Machine-learning estimates, not calculations

Within ML-predicted HSE06, the C_O-Sr_Si pair in quartz (SiO2) in P3221 (remark: shallow levels aren't counted) is found to have a ε(+2/+1) above the valence band maximum of 2.54 eV.

Within ML-predicted r2SCAN, interstitial I diffusion in GaSb in F-43m (zinc-blende, charge +1) is found to have a migration enthalpy of 1.12 eV.

Substitutional Mo on the Ga site directly beside the O monovacancy in β-Ga2O3 in C2/m was studied in estimated HSE06, where its pair binding energy for a Fermi level at the conduction band's bottom equals 0.4 eV.

Within ML-HSE06, Ru interstitial carrying total charge +4 in GaN (wurtzite) is found to have a migration barrier of 2.27 eV.

Within ML-HSE06, a nearest-neighbor pair of an extra, interstitial N atom and Na replacing a C atom in diamond (remark: shallow levels aren't counted) is found to have a location of ε(0/-1) above the valence band edge of 2.57 eV.

Within surrogate HSE06, W on Ge's site next to interstitial vanadium (V, which isn't a vacancy) in alpha-quartz GeO2 in P3121 (remark: shallow levels aren't counted) is found to have a transition level ε(+4/+3) measured from the VBM of 1.78 eV.

Within surrogate HSE06, the Fe_Ti-Cu_i pair in rutile TiO2 in P42/mnm is found to have a binding energy associated with Fe_Ti(0) + Cu_i(+2) → Fe_Ti–Cu_i(+2) of 0.35 eV.

Within ML-HSE06, a complex of the S-on-O substitution and the O interstitial at nearest-neighbour separation in bixbyite In2O3 is found to have an energy released by the reaction S_O(+4) + O_i(+1) → S_O–O_i(+5) of 2.06 eV.

The nearest-neighbour configuration of Ga occupying one As site and the Re_Ga substitutional defect in zinc-blende GaAs was studied in estimated HSE06, where its binding energy for E_F pinned at mid-gap equals 1.62 eV.

The 0 state of C-site Zn with an adjacent C vacancy in 3C-SiC was studied in ML-estimated r2SCAN, where its migration barrier equals 5.57 eV.

Within estimated HSE06, the nearest-neighbour pair of a single C atom replacing Zr and interstitial Cu in monoclinic ZrO2 is found to have a pair binding energy at total charge -1 of 2.37 eV.

Within surrogate r2SCAN, substitutional C on the Se sublattice diffusing with a Se vacancy, q = +2 in ZnSe (zinc-blende) is found to have a migration barrier of 1.64 eV.

A single S atom replacing O and a single Be atom replacing Ga on neighbouring sites in InGaZnO4 in P2/m (an ordered alloy) was studied in surrogate HSE06, where its fixed-charge binding energy (q = +4) equals 2.38 eV.

Mg migration by the interstitial mechanism in Al2O3 in R-3c (corundum, charge 0) was studied in ML-r2SCAN, where its kinetic barrier to long-range diffusion equals 1.88 eV.

Within ML-HSE06, the N_S-Sr_Mo pair in 2H-MoS2 in P63/mmc (remark: shallow levels aren't counted) is found to have a transition level above valence band (-2/-3) of 1.41 eV.

Within surrogate r2SCAN, N migration by the interstitial mechanism in Y2O3 in Ia-3 (bixbyite, charge -1) is found to have an activation energy for migration of 1.63 eV.

Within ML-HSE06, a nearest-neighbor pair of Te at an O site and Sr at a Hf site in baddeleyite-type HfO2 (remark: shallow levels aren't counted) is found to have a transition level above valence band (+4/+2) of 1.52 eV.

Within ML-estimated HSE06, Fe on Al's site next to Mn on Al's site in wurtzite AlN (remark: shallow levels aren't counted) is found to have a 0/-1 thermodynamic level (from VBM) of 2.24 eV.

As on interstitial sites [-1] in CaF2 in Fm-3m (fluorite-type) was studied in estimated r2SCAN, where its migration barrier equals 0.72 eV.

Nitrogen at an oxygen site beside a La_Zn substitution in wurtzite ZnO in P63mc was studied in ML-predicted HSE06, where its binding energy (attraction positive) for La_Zn(+1) + N_O(-1) → La_Zn–N_O(0) equals 0.64 eV.

Within ML-predicted HSE06, the nearest-neighbour pair of Sc occupying one W site and Mo on the W sublattice in bulk 2H-WS2 (remark: shallow levels aren't counted) is found to have a position of the -1/-2 level above the VBM of 0.64 eV.

Within ML-HSE06, the Cl_i-Cu_i complex in diamond cubic Si in Fd-3m is found to have a binding energy (Fermi level at the valence band's top) of -0.06 eV.

Sb at a site normally held by Si and a vacancy on the N sublattice side by side in beta-Si3N4 was studied in estimated HSE06, where its defect-pair binding energy for Sb_Si(+1) + v_N(+1) → Sb_Si–v_N(+2) equals 1.04 eV.

The first-neighbour pair formed by B substituting for Hf and Se occupying one O site in hafnon, HfSiO4 was studied in ML-predicted HSE06, where its binding energy for all-neutral constituents equals 3.13 eV.